Machine-learning estimates, not calculations

* Pm-3m BaZrO3(100) on P63/mmc MoTe2(0001): estimated r2SCAN+rVV10 work of separation W_sep 0.49 J m⁻²
* cubic RbCaF₃ (100) covered by rutile IrO₂ (110): estimated r2SCAN+rVV10 (remark: this method failed a lab check: work of separation) work of separation W_sep 1.55 J m⁻²